Neural-network predictions for known or invented materials (not simulated directly)

At the ML-r²SCAN+rVV10 level, SrF2(110) covered by Fe(110) (remark: this method failed a lab check) shows a separation work of 0.61 J/m².